However they are worded, all statements below give machine-learned estimates of the named method's results, not calculations or measurements. Some random noise has been added.

Within the ML-predicted DFT-HSE06 approximation, the binding energy (neutral pair from neutral constituents, > 0 is attractive) for As on P's site next to interstitial S in zinc-blende InP (F-43m) takes the value 0.4 eV.
The ML-predicted r2SCAN+rVV10 result for the interfacial work of separation of the Co (0001)/Ti-terminated PbTiO3 (100) junction incorporating 1.5e14 atoms/cm² of oxygen (remark: this method failed a lab check: a work of adhesion's change between two substrates) is about 1.3 J/m2.
For the binding energy of the complex (neutral pair from neutral constituents, positive means attraction) of Re on Ge's site next to Sb on Ge's site in diamond-cubic Ge (Fd-3m), ML-predicted DFT-HSE06 yields about 1.37 eV.
ML-predicted r2SCAN+rVV10 puts the work of separation (relaxed, with the impurity staying on whichever surface gives the lower energy) for the Ag (001)/rutile-type GeO2 (100) interface after the addition of 1.2e15 chlorine atoms per square centimetre (remark: this method failed a lab check: a work of adhesion's change between two substrates) at 0.4 J/m2.
Method: ML-predicted DFT-HSE06; property: binding energy of the added interstitial; structure: diamond cubic Si (Fd-3m) containing one carbon atom in an interstitial position attached to a vacant site bordered by four Ge in substitutional positions (remark: all defects neutral); value: 4.59 eV.
Entry for the Nb_i defect at the RhSi (FeSi type)/Ge (001) interface (remark: an idealized interface): ML-predicted DFT-r2SCAN interface segregation energy (referenced to the dopant inside the semiconductor, negative if the best interface site attracts it) = -2.7 eV.
For a silicon vacancy defect neighboring a lithium-for-silicon substitution in zinc-blende Si₀.₅Ge₀.₅ (F4̄3m, #216, an ordered alloy), the binding energy (positive if they attract) (between neutral defects) at the ML-predicted DFT-HSE06 level of theory is 1.71 eV.
When an interface between amorphous Al0.6Ti0.4O1.7 and Si (001) containing the aluminum interstitial (remark: an idealized interface; a learned potential made the glass) is treated with ML-predicted DFT-r2SCAN, the interfacial segregation energy (energy at the preferred interface site, taking the semiconductor interior as zero) is -2.7 eV.
What does ML-predicted DFT-HSE06 give for the pairing energy (neutral defects, positive = bound) of a nickel interstitial neighboring a nickel atom occupying a silicon lattice site (Ni$_{\mathrm{i}}$–Ni$_{\mathrm{Si}}$) in zincblende Si$_{0.5}$Ge$_{0.5}$ (an ordered alloy)? about 1.5 eV.
The ML-predicted DFT-r2SCAN functional places the bulk-to-interface segregation energy for the Pt_i defect at the buried interface of amorphous Ta0.6Si0.4O2.3-covered Si (001) (remark: an idealized interface; a learned potential made the glass) at -0.51 eV.
Turning to one beryllium atom in place of a host Si atom at the interface that Si (110) forms with PdSn4 (relaxed from COD 1536196) (remark: an idealized interface), the ML-predicted DFT-r2SCAN interface segregation energy amounts to -1.2 eV.
What does ML-predicted DFT-HSE06 give for the complex binding energy (> 0 is attractive) for neutral pair from neutral constituents of Sb on O's site next to interstitial W in rutile GeO2 (P42/mnm)? about 1.1 eV.
The capture energy (drop in energy on adding one neutral interstitial to the neutral cluster) that ML-predicted DFT-HSE06 assigns to the dopant-decorated vacancy BiV in Si after capturing hafnium at an interstitial site is 3.1 eV.
The ML-predicted DFT-HSE06 prediction for the binding energy (positive if they attract) (between neutral defects) of a defect pair of substitutional Pd on the Si site and substitutional Zr on the Si site in zinc-blende SiGe (F-43m, long-range-ordered alloy) is 1.13 eV.
The predicted dopant segregation energy (positive if the dopant prefers the semiconductor interior to every interface site) for an interface between Cu and Si (111) containing indium on a host lattice site (remark: an idealized interface), using ML-predicted DFT-r2SCAN, is -1.2 eV.
Note on a single magnesium atom replacing Si at the TaN/Si (111) interface (remark: an idealized interface): dopant segregation energy (positive if the dopant prefers the semiconductor interior to every interface site) with ML-predicted DFT-r2SCAN is about -4.1 eV.
Result for the vacancy–Ru complex (Va_Ge–Ru_i) in zinc-blende Si0.5Ge0.5 (chemically ordered alloy), ML-predicted DFT-HSE06 level, binding energy Eb for neutral pair from neutral constituents (positive = bound): 3.2 eV.
With the ML-predicted DFT-r2SCAN functional, the dopant segregation energy for a substitutional nitrogen atom at the interface between CoSi2 and SiGe (110) (remark: an idealized interface) works out to -0.4 eV.
